Neural-network predictions (not first-principles results):

| crystal | space group | case | method | remark | result |
|---|---|---|---|---|---|
| film of R-3m Bi2Se3 (0001) on Cmcm Ta3N5 (001) | - | - | ML-r2SCAN+rVV10 | this method failed a lab check | ideal work of separation (W_sep) 0.50 J m⁻² |
| Ba2SrAu2Al2O5 | I212121 | temperature: 300 | ML-r2SCAN | - | Tr(κ_L)/3 of the isotopically pure material at 300 K (BTE, r2SCAN functional) 0.90 W/mK |
| Mn | P4132 | dilute Cu solute | ML-r2SCAN | - | dissolution energy from the elemental solute 0.01 eV |
| InAlO3 | #194 | sodium interstitial defect | an ML model of the study of a defect (r2SCAN, against HSE06's band edges) | further charges may be stable | defect formation energy at mid-gap under the most favorable growth conditions 2.66 eV |